Surrogate-model predictions

[ML-estimated r2SCAN+rVV10] Co₂B(211) deposited on ErMg(100): interfacial work of separation = 3.68 J/m^2
[ML-estimated r2SCAN+rVV10] Ag(110) deposited on FePd(001): interfacial work of separation = 2.65 J/m^2
[ML-estimated r2SCAN+rVV10] orthorhombic SrZrO₃(010) deposited on LaOF(001): interfacial work of separation = 1.93 J/m^2
[ML-estimated r2SCAN+rVV10] Fm-3m Rb2PtCl6(100) on Pca21 HfO2(100): interfacial work of separation = 0.31 J/m^2
[ML-estimated r2SCAN+rVV10] I4/mmm In(110) on P63/mmc Hf2S(10-10): interfacial work of separation = 1.85 J/m^2
[ML-estimated r2SCAN+rVV10] Si(110) deposited on TeO₃(011̄2): interfacial work of separation = 4.64 J/m^2
[ML-estimated r2SCAN+rVV10] P-4m2 AlGaAs2(100) [zincblende (110)] on F-43m GaP(100): interfacial work of separation = 1.12 J/m^2
[ML-estimated r2SCAN+rVV10] YAg(111) deposited on WSi₂(110): interfacial work of separation = 2.62 J/m^2
[ML-estimated r2SCAN+rVV10] Fm-3m Fe3Si(110) on Pbca PdSe2(001) (remark: this method failed a lab check: work of separation): interfacial work of separation = 1.86 J/m^2
[ML-estimated r2SCAN+rVV10] Ti₅Si₄(100) deposited on CaZn₂P₂(0001) (remark: this method failed a lab check: work of separation): interfacial work of separation = 2.21 J/m^2
[ML-estimated r2SCAN+rVV10] LaRu₂(111) deposited on SrHg(111): interfacial work of separation = 2.02 J/m^2
[ML-estimated r2SCAN+rVV10] Cu(111) on TiC(001) (rock salt structure) (remark: this method has passed no lab check, and failed one on pairs that react): interfacial work of separation = 2.45 J/m^2
[ML-estimated r2SCAN+rVV10] Pt(111) deposited on MgSiAs₂(100) (remark: this method failed a lab check: work of separation): interfacial work of separation = 2.78 J/m^2
[ML-estimated r2SCAN+rVV10] SrAg₅(0001) deposited on Ti₂Se(010): interfacial work of separation = 1.95 J/m^2
[ML-estimated r2SCAN+rVV10] LuN(100) deposited on hexagonal CdS(101̄0): interfacial work of separation = 0.83 J/m^2
[ML-estimated r2SCAN+rVV10] Hf(0001) on KTaO3(110) (cubic perovskite structure) (remark: this method failed a lab check: a work of adhesion's change between two substrates): interfacial work of separation = 2.29 J/m^2